Surrogate-model predictions (not first-principles results)

1. AgAlSi2O6 [No. 9]: ML-DFT-r2SCAN bulk modulus 55 GPa
2. amorphous Si72Ba20P8 oxide: ML-DFT-r2SCAN (remark: a learned potential made the glass) low-frequency dielectric constant 6.29